Machine-learning estimates for possibly hypothetical materials (not simulated directly)

Within ML-r²SCAN, amorphous Ta49Te21Ti18La12 oxide (remark: a learned potential made the glass) is found to have a static dielectric constant ε0 of 21.
Within ML-r²SCAN, strontium boron lanthanum oxide glass (Sr₀.₅₅B₀.₃₄La₀.₁₁O₁.₂₂₅) (remark: a learned potential made the glass) is found to have a static dielectric constant ε0 of 12.
amorphous Ge49Ti29Ta18Nb4 oxide was studied in ML-r²SCAN (remark: a learned potential made the glass), where its static dielectric constant ε0 equals 12.
Within ML-r²SCAN, (Zr₀.₆₈Si₀.₃₂)O₂ glass (remark: a learned potential made the glass) is found to have a static dielectric constant ε0 of 15.